# Machine-learning estimates for materials that may not exist

compound; space group; method; result
MgBeS2; I-42d; ML-r2SCAN+rVV10, quasi-harmonic to first order; mean linear thermal expansion coefficient at room temperature from r2SCAN 6.0 ×10⁻⁶ K⁻¹
perovskite LaErO3; -; ML-r2SCAN, quasi-harmonic to first order; mean linear thermal expansion coefficient at room temperature from r2SCAN 7.7 ×10⁻⁶ K⁻¹
Zn2Ge3O8; P4332; ML-r²SCAN; αV/3 at room temperature 5.2 ×10⁻⁶ K⁻¹
Ti8SnSi7; P-1; ML-r2SCAN, quasi-harmonic to first order; mean linear thermal expansion coefficient at room temperature from r2SCAN 8.7 ×10⁻⁶ K⁻¹
Rh2FeAl; Fm-3m; ML-r²SCAN; αV/3 at room temperature 8.7 ×10⁻⁶ K⁻¹
SrAg2S2; R-3c; ML-r2SCAN+rVV10, quasi-harmonic to first order; mean linear thermal expansion coefficient at room temperature from r2SCAN 17.9 ×10⁻⁶ K⁻¹
Sc2Te2S; Fddd; ML-r2SCAN+rVV10, quasi-harmonic to first order; mean linear thermal expansion coefficient at room temperature from r2SCAN 12.9 ×10⁻⁶ K⁻¹
Al16Sb15Te; I-43m; ML-r2SCAN, quasi-harmonic to first order; mean linear thermal expansion coefficient at room temperature from r2SCAN 5.3 ×10⁻⁶ K⁻¹